{"compound": "MoCoB₄", "space_group": "P6/mmm, hexagonal", "method": "ML-DFT-r2SCAN", "intraband plasma frequency [eV]": 3.79}
{"compound": "CuMoO4", "space_group": "P2/c", "method": "ML-DFT-r2SCAN", "remark": "without LO-TO splitting", "ω_max(Γ) [1/cm]": 869}